Task: estimate the ML-r2SCAN+rVV10 result for tetragonal Ba2SiSnSb4Se11 (P4/mmm).
Answer: hole DOS effective mass 1.05 m_e